Values estimated by a neural network.

We ran ML-HSE on a (20-23) slab of AlN (space group P63mc) (from the bulk band edges) and found that its ionisation energy is 6.56 eV.

When 25Al2O3–50HfO2–18.7MgO–6.2SiO2 glass (mol%) is calculated with ML-r2SCAN+rVV10 (remark: a learned potential made the glass), the density is 6.16 g/cc.

When Mg5Ti3In5Si2Au5 (space group P1) is calculated with ML-r²SCAN, the predicted energy gap is 0.00 eV.

We ran ML-r2SCANh on AlIn4GaP6 (space group P-1) (remark: without LO-TO splitting) and found that its top zone-centre optical mode is 409 cm^-1.

When DyAlO3 perovskite is calculated with ML-r²SCAN, the effective mass (holes) is 2.47 m_e.

When Sr3Lu2ScCo12O21 (space group Pna21) is calculated with ML-r2SCAN+U, the effective mass (holes) is 10.6 m_e.

We ran ML-r²SCAN on Ti2MnAu (space group P4/mmm) and found that its unscreened plasma frequency is 4.22 eV.

We ran ML-r2SCAN with HSE06 band edges on the point defect Ti_Sn in SnTiO4 (space group P2/c) (remark: further charges may be stable) and found that its (0/-) CTL above the VBM is 3.80 eV.

We ran ML-r2SCAN+rVV10 with HSE06 band edges on the point defect V_P in Na4Ba3P4 (space group Immm) (in the growth regime where the defect forms most readily) (remark: further charges may be stable) and found that its formation energy (EF = Eg/2) is 0.38 eV.

When the point defect V_Th in Tl4Th2(Si2Se6)3 (space group P-1) is calculated with ML-HSE (remark: further charges may be stable), the (0/-) CTL above the VBM is 0.80 eV.

We ran ML-r²SCAN on a (001) slab of ZrPd6Sb (space group P4/nmm) and found that its E_vac − EF is 4.76 eV.

We ran ML-r²SCAN on a dilute Mo solute in body-centered cubic Nb and found that its solution energy relative to the elemental solute is -0.27 eV.

When a neutral O vacancy in DyBi11W4Te4O42 (space group P1) (O-rich) is calculated with ML-r2SCAN+U, the formation energy is 1.46 eV.

We ran ML-r²SCAN on largely disordered LuMo on top of ZrO2 (remark: a learned potential made the glass; this method failed a lab check) and found that its effective work function of the metal on the dielectric is 3.53 eV.

When a (111) slab of YCo2RhB2 (space group Cmmm) is calculated with ML-r²SCAN, the E_vac − EF is 3.90 eV.

When the point defect Mg_Y in YAgTe2 (space group P-421m) is calculated with ML-r2SCAN+rVV10 with HSE06 band edges (remark: further charges may be stable), the (0/-) CTL above the VBM is 0.01 eV.

We ran ML-r2SCAN with HSE06 band edges on the point defect V_Pr in Pr6TeO12 (space group R-3) (in the growth regime where the defect forms most readily) (remark: further charges may be stable) and found that its formation energy (EF = Eg/2) is 3.68 eV.

We ran ML-r²SCAN on CaMgMn2 (space group Amm2) and found that its E_form is 0.09 eV atom⁻¹.

We ran ML-r2SCAN+rVV10 on amorphous Hf45Ta38Y17 oxide (remark: a learned potential made the glass) and found that its Young's modulus is 122 GPa.

When a (110) slab of NaInCr4Se8 (space group F-43m) (from the bulk band edges) is calculated with ML-r²SCAN, the ionisation energy is 5.27 eV.

We ran ML-HSE06 + SOC on GaSb/ZnS0.375Te0.625 on AlSb(001) (remark: this method failed a lab check) and found that its valence band offset of GaSb with respect to ZnS0.375Te0.625 is 0.77 eV.

We ran ML-r2SCAN+rVV10 with HSE06 band edges on W(110) on BeO(10−10) (wurtzite structure) and found that its n-type Schottky barrier is 5.20 eV.

We ran ML-r2SCAN+U on Li6CuF12 (space group P-1) and found that its E_form is -2.34 eV atom⁻¹.

When the AlGaSb (Al fraction 0.6875)–CdSe heterointerface, strained to GaSb (001) is calculated with ML-HSE06 + SOC (remark: this method failed a lab check), the conduction band offset of CdSe with respect to Al0.6875Ga0.3125Sb is -1.22 eV.